Predictions of a model fitted to DFT for known or invented materials:

Compound & Space group & Method & Result \\
\hline
Ta3Ga3C & R-3m & ML-r²SCAN & formation energy -0.37 eV per atom \\
InScGeBr$_{6}$ & P312 & ML-r2SCAN+rVV10 & hole mass 1.12 m_e \\